Values estimated by a neural network for possibly hypothetical materials (not simulated directly)

melt-quenched amorphous 62Al₂O₃-19B₂O₃-19Li₂O (mol%); ML-r2SCAN+rVV10 (remark: a learned potential made the glass); E 112 GPa